Predictions of a model fitted to DFT for known or invented materials (not calculations)

| Compound | Symmetry | Method | Electronic band gap at the r2SCAN+SOC level [eV] |
|---|---|---|---|
| V₇BiBa₁₂O₃₂ | No. 8 | ML-r2SCAN+SOC | 2.8 |